Estimated by a model fitted to DFT

- monoclinic HfO2, 1NN complex of O at an interstitial site with Mg at a site normally held by Hf: estimated HSE06 binding energy when E_F lies at mid-gap -0.13 eV
- 4H-SiC (P63mc, hexagonal), C-site Bi next to Si-site vanadium: surrogate HSE06 pairing energy (energy cost of separating the pair) for Bi_{C}^0 + vanadium_{Si}^-1 ⇌ (Bi_{C}-vanadium_{Si})^-1 1.27 eV